Output of a DFT surrogate for possibly hypothetical materials

1. intermetallic Zr3Fe8Co (11-20) (R3m, #160): ML-r²SCAN+rVV10 surface formation energy 2.66 J/m²
2. CsTe2S4 (P2_1/c, #14), S monovacancy, under the most favorable growth conditions for the defect: ML-r²SCAN with HSE06 band edges (remark: further charges may be stable) defect formation energy with E_F halfway between the VBM and CBM 0.45 eV
3. Ta3CoB5 (P-62c): ML-DFT-r2SCAN formation energy per atom -0.69 eV per atom
4. SnTa2O6 (tin tantalum oxide) (Pnma, #62), (0 2 1) slab: ML-DFT-r2SCAN surface formation energy 0.74 J/m²
5. Sr4SnTe5 (strontium tin telluride) (C2/m, #12): ML-DFT-r2SCAN clamped-ion permittivity ε_∞ computed with the r2SCAN functional 6.69
6. a-Se79Te11As10: ML-r²SCAN+rVV10 (remark: a learned potential made the glass) formation energy E_f 0.08 eV per atom
7. P4/mmm CoPt(100) on P4/nmm WO3(001): ML-r²SCAN+rVV10 (remark: this method failed a lab check) work of separation W_sep 1.30 J/m²
8. intermetallic Ag8Zn2In (C2/m, #12): ML-DFT-r2SCAN unscreened plasma frequency 7.66 eV
9. SrHf(BO3)2 (R-3, #148): ML-DFT-r2SCAN static ε_r 11.0
10. La0.5Y0.5Al0.5In0.5O3/NaSbO3 on LaAlO3(001): an ML model of a dielectric-dependent hybrid + SOC (remark: this method failed a lab check) valence band offset of La0.5Y0.5Al0.5In0.5O3 with respect to NaSbO3 0.87 eV
11. Cd2SnSiAs4 (I-4, #82), substitutional Al on the Sn site: ML-r²SCAN+rVV10 with HSE06 band edges (remark: further charges may be stable) (1+/0) defect level above the top of the valence band 0.01 eV
12. Pt(Zr) alloy at 550 K: ML-DFT-r2SCAN grain boundary segregation free energy -0.20 eV
13. Y2NiF8 (yttrium nickel fluoride) (C2/m, #12): ML-r²SCAN+U and HSE06 optical dielectric constant 2.29
14. GaN with an a-Y0.9Nb0.1O1.6 overlayer: ML-r²SCAN with hybrid band edges (remark: a learned potential made the glass; this method failed a lab check) electron barrier height 1.35 eV
15. a-S72Ge28: ML-r²SCAN+D3 (remark: a learned potential made the glass) energy of formation -0.22 eV per atom
16. amorphous Ge12Se58Te30: ML-r²SCAN+rVV10 (remark: a learned potential made the glass) E 15.5 GPa
17. Mo3Sr on amorphous HfO2: ML-DFT-r2SCAN (remark: a learned potential made the glass) work of separation W_sep without relaxation 2.46 J/m²
18. NaV2O4 (sodium vanadium oxide) (I4_1/a, #88): ML-PBEsol+U static ε_r 17.3
19. Mg6HfO8 (Fm-3m): ML-DFT-r2SCAN valence-band hole effective mass 2.79 m0
20. Ca2ZnAs2 (calcium zinc arsenide) (Cmc2_1, #36): ML-DFT-HSE06 formation energy per atom -1.11 eV per atom
21. ThNi3Si2 (thorium nickel silicide) (P6/mmm, #191), (10-11) slab: ML-DFT-r2SCAN work function Φ 3.98 eV
22. InGaBi2Se6 (indium gallium bismuth selenide) (P-31m, #162): ML-r²SCAN and r²SCAN+rVV10 optical dielectric constant 11.8
23. a-Te37S25As19Se19: ML-r²SCAN+rVV10 (remark: a learned potential made the glass) mass density (ρ) 4.54 g/cc
24. CsScTe2 (cesium scandium telluride) (I4/mcm, #140), (1 1 0) slab: ML-r²SCAN+rVV10 surface formation energy 0.28 J/m²